Output of a DFT surrogate for known or invented materials (not calculations)

We ran ML-r2SCAN on a learned potential's paths on O migration by the vacancy mechanism in C9H11AlO2S (P-1) (charge: -2, path: the easiest) and found that its migration energy is 1.3 eV.

When amorphous SiO2/HfO2 with an oxide layer of Sr is calculated with ML-DFT-r2SCAN (remark: a learned potential made the glass; this method failed a lab check; the HfO2 is largely crystalline), the threshold-voltage change (ΔVTH) is -1.15 V.